A fitted model's guesses for known or invented materials (not simulated directly):

Within ML-r²SCAN, Ni3CuSi6 [R-3m] is found to have a vibrational Helmholtz free energy at 600 K of -76 meV per atom.

Within ML-r²SCAN, ZrRhP [P-62m] is found to have a vibrational Helmholtz free energy at 600 K of -122 meV per atom.